# Neural-network predictions for real and hypothetical materials (not first-principles results)

Task: estimate the ML-DFT (r2SCAN) result for Nb₂Si₃As (space group P4mm, tetragonal).
Answer: heat of formation -0.53 eV per atom

Task: estimate the ML-r2SCAN+rVV10 result for Rb2Y2HfS6 (space group C2/m).
Answer: heat of formation -2.11 eV per atom

Task: estimate the ML-r2SCAN+U result for MoSr₂O₅ (space group P1, triclinic).
Answer: heat of formation -2.75 eV per atom

Task: estimate the ML-DFT (r2SCAN) result for CsNb₄O₁₃P (space group Cmcm, orthorhombic).
Answer: heat of formation -2.81 eV per atom

Task: estimate the ML-DFT (r2SCAN) result for NaSiGe (space group P6₃/mmc, hexagonal).
Answer: heat of formation -0.08 eV per atom

Q: What does ML-DFT (PBEsol) give for Li₄SiPt₂S₈ (space group Cm, monoclinic)?
A: The heat of formation is -0.83 eV per atom.

Q: What does ML-DFT (r2SCAN) give for InRu₅Ca₆ (space group Cmmm, orthorhombic)?
A: The heat of formation is 0.05 eV per atom.

Task: estimate the ML-r2SCAN+U result for Cu₃CaO₄ (space group C2, monoclinic).
Answer: heat of formation -1.38 eV per atom

Q: What does ML-r2SCANh give for La₂GeO₇C (space group P1̄, triclinic)?
A: The heat of formation is -2.80 eV per atom.

Q: What does ML-DFT (r2SCAN) give for ordered CdSe₀.₂S₀.₈ (space group Cmc2₁, orthorhombic)?
A: The heat of formation is -0.81 eV per atom.

Q: What does ML-DFT (r2SCAN) give for MoLa₃Si₆O₁₈ (space group P3, trigonal)?
A: The heat of formation is -3.13 eV per atom.

Task: estimate the ML-DFT (r2SCAN) result for Ca₂SnO₄ (calcium orthostannate) (space group Imma, orthorhombic).
Answer: heat of formation -2.67 eV per atom

Task: estimate the ML-r2SCAN+U result for InCoCsF₆ (space group Imma, orthorhombic).
Answer: heat of formation -2.76 eV per atom

Q: What does ML-r2SCAN+rVV10 give for ZrSc₂Tl₃Se₆ (space group C2/m, monoclinic)?
A: The heat of formation is -1.34 eV per atom.

Task: estimate the ML-DFT (r2SCAN) result for V₂RhSe₄ (space group C2/m, monoclinic).
Answer: heat of formation -0.81 eV per atom

Q: What does ML-r2SCAN+rVV10 give for AlIrCoTa (space group F4̄3m, cubic)?
A: The heat of formation is -0.70 eV per atom.

Task: estimate the ML-DFT (r2SCAN) result for WGaCuO₅ (space group P2₁/c, monoclinic).
Answer: heat of formation -1.82 eV per atom

Task: estimate the ML-hybrid DFT (HSE06) result for ZnAgNaGeS₄ (space group I4̄, tetragonal).
Answer: heat of formation -0.72 eV per atom

Task: estimate the ML-DFT (r2SCAN) result for Ti₁₂SiSn₃Se₂₄ (space group R3̄, rhombohedral).
Answer: heat of formation -1.11 eV per atom

Q: What does ML-DFT (r2SCAN) give for Mo₂PrCsO₈ (space group Pccm, orthorhombic)?
A: The heat of formation is -2.63 eV per atom.

Q: What does ML-DFT (r2SCAN) give for CeTmZnGe₃Pd₅ (space group C2/m, monoclinic)?
A: The heat of formation is -0.78 eV per atom.

Q: What does ML-r2SCAN+rVV10 give for ReYNSeF₂ (space group Immm, orthorhombic)?
A: The heat of formation is -2.25 eV per atom.

Q: What does ML-DFT (r2SCAN) give for Ga₂MgLi₄ (space group R3̄m, rhombohedral)?
A: The heat of formation is -0.25 eV per atom.

Q: What does ML-r2SCAN+rVV10 give for PdYI₄ (space group C2/m, monoclinic)?
A: The heat of formation is -1.05 eV per atom.